Surrogate-model predictions

We ran estimated r2SCAN+rVV10 on LaTe (100)/ScN (100) (remark: this method failed a lab check: work of separation) and found that its work of separation is 0.83 J/m².